Surrogate-model predictions

We ran estimated r2SCAN+rVV10 on a hexagonal K₃Sb (101̄1)/trigonal CaMg₂N₂ (0001) stack and found that its work per unit area to separate the interface into two free surfaces is 0.39 J m-2.
We ran estimated r2SCAN+rVV10 on R-3m Bi3Se4(0001) on Pna21 CdP2(100) (remark: this method failed a lab check: work of separation) and found that its work per unit area to separate the interface into two free surfaces is 0.41 J m-2.